Estimates, from a fitted model

Table. ML-estimated bulk modulus [GPa].
BaHo2BeSiO7 | 139
NiAsPd | 154
Ba4CdO15P4 | 68
Li2Mn2Zn | 52
Ga3EuAg | 63
Hf9SiIr4 | 175
SmDyO3 (space group C2/m) | 153
Dy2PCrO6 | 162
CdSeS4 | 25.5
Mn2.52Sn1.48 | 57
YPIr | 161
Ca3La0.99Y0.01RhO6 | 126
Ti0.5346Zr0.0054Ta0.22V0.24C | 268
Ag0.4Te0.6 | 39.8
hafnium monosulfide (HfS) | 154
Zn0.93Fe0.07CoGe | 131
BaN4TiZn3 | 115
Rb6Nb4S25 | 17.7
AlH12C3N | 9.3
PN2 | 141
Fe0.1Pd0.9 | 189
Sm6O | 52
CeS0.8Te1.05 | 61
Sr4In10O19 | 155
K3YTe2O9 | 78
Mn0.91Fe0.09NiGe | 119
Cr3CoBr3Cl9 | 19.4
Y3AlS5O | 89
Rb5Sr6CaV3O16 | 65
K2BaF4 | 37.2
MnH12Ru2C6Br6O12 | 14.0
Ba3SiSe5 | 35.9